# Output of a DFT surrogate for known or invented materials

ML-r²SCAN run on orthorhombic PtTa [Pnma], (Ta_Pt + Pt_Ta) defect complex, charge: 0 finished: energy to exchange two nearby atoms = 2.1 eV